Surrogate-model predictions (not simulated directly).

With an ML model of the study of adsorption in HSE06 (starting from r2SCAN's structures), we obtain for the (105) Fe3Ni2 surface (P4/mmm, No. 123) an E_ads of OH (HSE06) of -0.89 eV.

Calculations on the (010) ScTa2C3 surface (Immm, No. 71) with ML-r2SCAN+rVV10 yield a work function of 3.67 eV.

Calculations on Cr2ZrGeS6 (Fdd2, No. 43) with ML-r²SCAN yield an ε(0) of 22.2.

With ML-r²SCAN, we obtain for SrZrTeS6 (P-31c) an ε(0) of 17.6.

Calculations on Ca3Au2Bi (P-3m1, No. 164) with ML-r²SCAN yield a bulk modulus B0 of 46.4 GPa.

Calculations on a neutral O vacancy in Yb7Nb8O24 (R3) (O-rich) with ML-r²SCAN yield an E_f of 5.88 eV.

Calculations on an Al vacancy (V_Al) in AgZn6AlTe2S6 (Pmn2_1, No. 31) with ML-HSE06 (remark: further charges may be stable) yield a donor level (+1/0) above Ev of 0.66 eV.

With ML-r2SCAN+D3, we obtain for glassy As16Ge9S69Se6 (remark: a learned potential made the glass) a formation energy per atom of -0.06 eV atom⁻¹.

Calculations on KNaGdNbO5 (P4/nmm) with ML-HSE06 yield an ε∞ of 3.21.

With ML-HSE06 with spin–orbit coupling, we obtain for In0.875Ga0.125As0.25P0.75/In0.4375Al0.375Ga0.1875Sb on InP(001) (remark: this method failed a lab check) a conduction band offset Ec(In0.4375Al0.375Ga0.1875Sb) − Ec(In0.875Ga0.125As0.25P0.75) of 0.61 eV.

Calculations on monolayer MoSSe (S side down) on Cu3Au(111) with ML-r2SCAN+rVV10 yield a work of adhesion W_adh for rigid separation of 0.85 J/m^2.

Calculations on a neutral Ni vacancy (V_Ni) in Ni2Be17 (R-3m, No. 166) (nickel-rich environment) with ML-r²SCAN yield an E_f of 2.62 eV.